Surrogate-model predictions (not simulated directly):

formula; space group; method; remark; result
Ta2C on ZnS(110); -; ML-r²SCAN; -; interface energy 0.89 J/m²
IrGe/AlGaN2(10-10) Schottky contact; -; ML-r²SCAN; -; interface energy 1.81 J/m²
a-Al2Mg2O5/AlGaAs2 interface; -; ML-r2SCAN with hybrid band edges; "a learned potential made the glass; this method failed a lab check"; electron barrier 1.16 eV
hexagonal ZrSc2Ti12Br6N4; P-6m2, hexagonal; ML-r²SCAN; -; shear modulus 56 GPa